A fitted model's guesses for real and hypothetical materials.

BiHfSnO6 [P42nm] | ML-r²SCAN (remark: without LO-TO splitting) | highest optical phonon frequency at Γ: 712 1/cm
LaAlGe$_{2}$O$_{7}$ [#14] | ML-r²SCANh (remark: without LO-TO splitting) | highest optical phonon frequency at Γ: 931 1/cm
Bi$_{4}$W$_{3}$I$_{2}$O$_{15}$ [#2] | ML-r²SCAN (remark: without LO-TO splitting) | highest optical phonon frequency at Γ: 917 1/cm
Au$_{2}$TiAl [#123] | ML-r²SCAN (remark: without LO-TO splitting) | highest optical phonon frequency at Γ: 256 1/cm
NaTlPb$_{2}$I$_{6}$ [#146] | ML-HSEsol (remark: without LO-TO splitting) | highest optical phonon frequency at Γ: 140 1/cm
Ca$_{2}$SrO$_{3}$ [#71] | ML-r²SCAN (remark: without LO-TO splitting) | highest optical phonon frequency at Γ: 426 1/cm
Ho$_{2}$HgO$_{4}$ [#12] | ML-r²SCANh (remark: without LO-TO splitting) | highest optical phonon frequency at Γ: 696 1/cm
NdLa3Be4O10 [P21/c] | ML-r²SCAN (remark: without LO-TO splitting) | highest optical phonon frequency at Γ: 895 1/cm